Q: What does ML-r²SCAN give for Cu₄MoO₅ (P42₁2, no. 90)?
A: The effective hole mass is 5.8 mₑ.

Q: What does ML-r²SCAN give for BaSi₆N₈ (Imm2, no. 44)?
A: The effective hole mass is 1.80 mₑ.

Q: What does ML-r2SCAN+rVV10 give for Rb₂MnSe₂S (P1̄, no. 2)?
A: The effective hole mass is 2.83 mₑ.

Q: What does ML-HSE06 with spin-orbit coupling where it matters, averaged at 300 K give for LiCr₂GeSe₄S (P3̄1m, no. 162) (carriers: holes)?
A: The ⟨m_h*⟩ (HSE06) is 0.77 mₑ.

Q: What does ML-r2SCAN+U give for Ba₅V₃Mo₂O₁₅ (C2/m, no. 12)?
A: The effective hole mass is 2.76 mₑ.

Task: estimate the ML-r2SCAN+rVV10 result for Fe₂Al₂Se₅ (P3̄m1, no. 164).
Answer: effective hole mass 2.89 mₑ

Task: estimate the ML-r2SCAN+U+rVV10 result for CsGeVCl₆ (P312, no. 149).
Answer: effective hole mass 5.3 mₑ

Q: What does ML-r²SCAN give for La₄C₃SN₈F₄ (R3, no. 146)?
A: The effective hole mass is 2.94 mₑ.

Q: What does ML-r²SCAN give for CaIn₈Cu₂Se₁₀S₄ (P1̄, no. 2)?
A: The effective hole mass is 2.36 mₑ.

Q: What does ML-r²SCAN give for Tl₂SeO₃ (C2/m, no. 12)?
A: The effective hole mass is 1.60 mₑ.

Q: What does ML-r2SCAN, without spin-orbit coupling, averaged at 300 K, over all directions give for ScGaCO (P6₃mc, no. 186)?
A: The direction-averaged hole mass is 0.77 mₑ.

Task: estimate the ML-r²SCAN result for KPO₂F₂ (P2₁/m, no. 11).
Answer: effective hole mass 12.1 mₑ

Task: estimate the ML-r²SCAN result for TlHgScF₆ (P312, no. 149).
Answer: effective hole mass 1.83 mₑ

Task: estimate the ML-r2SCAN+rVV10 result for WOF₄ (Pbam, no. 55).
Answer: effective hole mass 8.7 mₑ

Task: estimate the ML-r²SCAN result for HfGePd₄O₁₂ (P2₁2₁2₁, no. 19).
Answer: effective hole mass 7.5 mₑ

Task: estimate the ML-HSE06 with spin-orbit coupling where it matters, averaged at 300 K, over all directions result for Tl4PbTe3 (I4/mcm).
Answer: ⟨m_h*⟩ (HSE06) 0.188 mₑ

Task: estimate the ML-r²SCAN result for BaPuV₂O₈ (C2/m, no. 12).
Answer: effective hole mass 10.2 mₑ

Task: estimate the ML-r²SCAN result for Mg₄Zn₃O₇ (C2/m, no. 12).
Answer: effective hole mass 1.84 mₑ

Task: estimate the ML-r2SCAN+rVV10 result for C16H18N2O (P-1).
Answer: effective hole mass 9.0 mₑ

Q: What does ML-r2SCAN+rVV10 give for C12H4Cl2S5 (P-1)?
A: The effective hole mass is 4.7 mₑ.

Task: estimate the ML-r²SCAN result for H8C15Br4N2O4F2 (P-1).
Answer: effective hole mass 7.1 mₑ

Q: What does ML-r²SCAN give for Rb2Y4Cu4O9 (C2/m)?
A: The effective hole mass is 8.0 mₑ.

Q: What does ML-r²SCAN give for Sr(O₂)₂ (P2₁/c, no. 14)?
A: The effective hole mass is 5.3 mₑ.

Task: estimate the ML-r²SCAN result for SrMnF₆ (R3̄, no. 148).
Answer: effective hole mass 10.6 mₑ

Q: What does ML-r²SCAN give for CsK₂O₃F₉ (P1̄, no. 2)?
A: The effective hole mass is 16.8 mₑ.

Q: What does ML-r2SCAN+rVV10 give for TlAlO2(OH)2 (Pc)?
A: The effective hole mass is 3.6 mₑ.

Task: estimate the ML-r²SCAN result for ordered Ba₀.₅Ca₁.₅Si (Pmc2₁, no. 26).
Answer: effective hole mass 0.68 mₑ

Task: estimate the ML-r2SCAN+U result for RaCa₂Al₂O₈ (C2/m, no. 12).
Answer: effective hole mass 3.9 mₑ

Task: estimate the ML-r2SCAN+U result for Zn₃Co₂Am₄O₁₂ (C2/m, no. 12).
Answer: effective hole mass 5.1 mₑ

Task: estimate the ML-r²SCAN result for Li2CaCuV2O8 (P1).
Answer: effective hole mass 14.0 mₑ

Q: What does ML-r2SCAN+U+rVV10 give for Fr₂NaMoI₆ (Fm3̄m, no. 225)?
A: The effective hole mass is 1.40 mₑ.

Q: What does ML-HSE06 with spin-orbit coupling where it matters, averaged at 300 K, over all directions give for CdZnS2 (Pna21) (carriers: holes)?
A: The ⟨m_h*⟩ (HSE06) is 1.10 mₑ.